{"formula": "VPd2 contact on BeTe(110)", "xc": "ML-r²SCAN with HSE06 band edges", "remark": "this method failed a lab check", "electron barrier [eV]": 1.77}
{"formula": "Y5In2AgMo9Pd5", "sg": "P4/m", "xc": "ML-r2SCAN", "formation energy [eV per atom]": -0.27}
{"formula": "In0.8125Ga0.1875As0.5625P0.4375–In0.125Al0.6875Ga0.1875P heterointerface grown on GaAs(001)", "xc": "ML-HSE06 with spin–orbit coupling", "remark": "this method failed a lab check", "electron barrier from the first layer into the second [eV]": 0.28}
{"formula": "GaCuPPdF10", "sg": "P-1", "xc": "ML-r2SCAN", "predicted band gap [eV]": 0.94}